Neural-network predictions for materials that may not exist (not first-principles results).

| Compound | Space group | Functional | g(E_F) [per eV per atom] |
|---|---|---|---|
| IrZr4C2 | No. 63 | ML-r2SCAN meta-GGA | 0.39 |
| Mg2Cu2Ba | No. 35 | ML-r2SCAN meta-GGA | 0.53 |
| Ir6Al2TiSc3 | No. 187 | ML-r2SCAN meta-GGA | 0.44 |
| GaIrBa | No. 62 | ML-r2SCAN meta-GGA | 0.51 |
| V9C8 | No. 162 | ML-r2SCAN meta-GGA | 0.46 |
| ZnRhBa4 | No. 15 | ML-r2SCAN meta-GGA | 0.69 |
| Os2Ir3Ti | No. 166 | ML-r2SCAN meta-GGA | 0.8 |
| Au2IrY8 | No. 12 | ML-r2SCAN meta-GGA | 0.63 |
| GaZn2Y3 | No. 123 | ML-r2SCAN meta-GGA | 0.8 |
| Ge2CoGa3 | No. 194 | ML-r2SCAN meta-GGA | 0.32 |
| In2Pt2CoFeTi2 | No. 115 | ML-r2SCAN meta-GGA | 0.43 |
| Sr2Ag3IrO7 | P-62m | ML-r2SCAN meta-GGA | 0.38 |